Estimates for ideal, clean interfaces

{"compound": "Pm-3m CoAl(110) on R3m Ga3PO7(11-20)", "method": "surrogate r²SCAN+rVV10", "remark": "this method failed a lab check: work of separation", "work of separation [J/m²]": 2.47}
{"compound": "P63/mmc Tc(0001) on P63/mmc Ti3AlC2(0001)", "method": "surrogate r²SCAN+rVV10", "work of separation [J/m²]": 5.07}
{"compound": "Pm-3m Pd3Sn(111) on Pm-3m NbRh3(111)", "method": "surrogate r²SCAN+rVV10", "work of separation [J/m²]": 4.23}
{"compound": "P-421c Pd4Se(110) on Ibam V6Si5(110)", "method": "surrogate r²SCAN+rVV10", "work of separation [J/m²]": 4.4}
{"compound": "P63/mmc BN(0001) on R-3m NaErS2(0001)", "method": "surrogate r²SCAN+rVV10", "work of separation [J/m²]": 0.24}
{"compound": "P63/mmc TaS2(0001) on P63/mmc Na3As(0001)", "method": "surrogate r²SCAN+rVV10", "remark": "this method failed a lab check: work of separation", "work of separation [J/m²]": 0.92}
{"compound": "Pm-3m Ni3Ge(100) on I4/mmm CaO2(001)", "method": "surrogate r²SCAN+rVV10", "remark": "this method failed a lab check: work of separation", "work of separation [J/m²]": 4.21}
{"compound": "Fm-3m Ni(111) on Fm-3m SrF2(111)", "method": "surrogate r²SCAN+rVV10", "remark": "this method failed a lab check: work of separation", "work of separation [J/m²]": 0.6}
{"compound": "P4/mmm CuAu(101) on P-3m1 PdTe2(0001)", "method": "surrogate r²SCAN+rVV10", "work of separation [J/m²]": 1.32}
{"compound": "Immm Nb3B4(001) on I41md NbP(101)", "method": "surrogate r²SCAN+rVV10", "work of separation [J/m²]": 3.95}
{"compound": "Pbam Ru5Si3(110) on R-3c IrF3(01-12)", "method": "surrogate r²SCAN+rVV10", "remark": "this method failed a lab check: work of separation", "work of separation [J/m²]": 1.95}
{"compound": "P63/mmc Ti(0001) on Fm-3m BaTe(100)", "method": "surrogate r²SCAN+rVV10", "remark": "this method failed a lab check: work of separation", "work of separation [J/m²]": 1.23}
{"compound": "I4/mmm Mn2Au(110) on R-3c IrF3(0001)", "method": "surrogate r²SCAN+rVV10", "remark": "this method failed a lab check: work of separation", "work of separation [J/m²]": 3.16}
{"compound": "P63/mcm Sc5Si3(10-10) on P-3m1 Ta2C(01-11)", "method": "surrogate r²SCAN+rVV10", "work of separation [J/m²]": 3.14}
{"compound": "P4/mmm MnIr(101) on P-3m1 CaCd2Sb2(0001)", "method": "surrogate r²SCAN+rVV10", "remark": "this method failed a lab check: work of separation", "work of separation [J/m²]": 1.9}
{"compound": "P63/mmc ScTe(10-10) on Cmcm HfTe5(010)", "method": "surrogate r²SCAN+rVV10", "work of separation [J/m²]": 0.47}
{"compound": "Ibam Ti6Ge5(010) on Pnma CaTiO3(100)", "method": "surrogate r²SCAN+rVV10", "remark": "this method failed a lab check: work of separation", "work of separation [J/m²]": 1.92}
{"compound": "P4/mbm V3B2(201) on I41md NbP(101)", "method": "surrogate r²SCAN+rVV10", "work of separation [J/m²]": 4.34}
{"compound": "Fm-3m NaF(100) on I-42m Cu2CdSnTe4(001)", "method": "surrogate r²SCAN+rVV10", "work of separation [J/m²]": 0.26}
{"compound": "F-43m CdTe(111)B on Imm2 SrSi6N8(010)", "method": "surrogate r²SCAN+rVV10", "work of separation [J/m²]": 0.7}
{"compound": "Fm-3m Cu(110) on I4/mcm V5Si3(110)", "method": "surrogate r²SCAN+rVV10", "work of separation [J/m²]": 3.64}
{"compound": "Pm-3m TiIr3(110) on Pnma Ca3SiO(001)", "method": "surrogate r²SCAN+rVV10", "remark": "this method failed a lab check: work of separation", "work of separation [J/m²]": 2.71}
{"compound": "Fm-3m Ni(100) on Cmm2 V2MoO8(010)", "method": "surrogate r²SCAN+rVV10", "remark": "this method failed a lab check: work of separation", "work of separation [J/m²]": 2.26}
{"compound": "P-421c Pd4S(100) on F-43m SiC(111)B", "method": "surrogate r²SCAN+rVV10", "remark": "this method failed a lab check: work of separation", "work of separation [J/m²]": 3.7}